Task: estimate the ML-r²SCAN+rVV10 with HSE06 band edges result for Fm-3m Cs2TeCl6(110) on F-43m BN(100).
Answer: valence band lineup (film measured from the substrate) -0.65 eV

Task: estimate the ML-r²SCAN+rVV10 with HSE06 band edges result for C2/c Bi2Se3O10(11-1) on I4/mcm SrS2(100).
Answer: valence band lineup (film measured from the substrate) -3.12 eV

Q: What does ML-r²SCAN+rVV10 with HSE06 band edges give for Bi2Al4O9(100) (Pbam) deposited on Ge(110) (Fd-3m), lattice match 2?
A: The valence band lineup (film measured from the substrate) is -2.76 eV.

Q: What does ML-r²SCAN+rVV10 with HSE06 band edges give for HfS2(0001) (P-3m1) deposited on CuInTe2(110) (I-42d)?
A: The valence band lineup (film measured from the substrate) is -1.50 eV.

Task: estimate the ML-r²SCAN+rVV10 with HSE06 band edges result for KCl(100) (Fm-3m) deposited on Sr4As2O(001) (I4/mmm).
Answer: valence band lineup (film measured from the substrate) -4.24 eV

Task: estimate the ML-r²SCAN+rVV10 with HSE06 band edges result for SrCaSn(100) (Pnma) deposited on MgCN2(01-12) (R-3m).
Answer: valence band lineup (film measured from the substrate) 3.92 eV

Q: What does ML-r²SCAN+rVV10 with HSE06 band edges give for RbF(100) (Fm-3m) deposited on AlAs(110) (F-43m)?
A: The valence band lineup (film measured from the substrate) is -2.98 eV.

Q: What does ML-r²SCAN+rVV10 with HSE06 band edges give for P63/mmc InSe(0001) on Fm-3m PbSe(100)?
A: The valence band lineup (film measured from the substrate) is -1.15 eV.

Q: What does ML-r²SCAN+rVV10 with HSE06 band edges give for SnTe(100) (Fm-3m) deposited on CaF2(111) (Fm-3m)?
A: The valence band lineup (film measured from the substrate) is 5.75 eV.

Task: estimate the ML-r²SCAN+rVV10 with HSE06 band edges result for R-3c Al2O3(01-12) on Fm-3m SnF3(100).
Answer: valence band lineup (film measured from the substrate) -0.74 eV

Q: What does ML-r²SCAN+rVV10 with HSE06 band edges give for Cu3TaTe4(110) (P-43m) deposited on InP(110) (F-43m), lattice match 2?
A: The valence band lineup (film measured from the substrate) is 0.59 eV.

Q: What does ML-r²SCAN+rVV10 with HSE06 band edges give for CaCd2Sb2(0001) (P-3m1) deposited on LiZnN(110) (F-43m)?
A: The valence band lineup (film measured from the substrate) is 1.00 eV.